ML estimates for possibly hypothetical materials (not first-principles results)

an ML model of a dielectric-dependent hybrid with spin–orbit coupling predicts that the SrSn0.75Hf0.25O3/PbHf0.25Zr0.75O3 heterojunction on NdScO3(001) (remark: this method failed a lab check) has a valence band offset (SrHf0.25Sn0.75O3 relative to PbZr0.75Hf0.25O3) of -1.41 eV.
an ML model of a dielectric-dependent hybrid with spin–orbit coupling gives the PbTiO3/LaInO3 heterojunction on CaZr0.75Ti0.25O3(001) (remark: this method failed a lab check) a valence band offset (PbTiO3 relative to LaInO3) of 0.95 eV.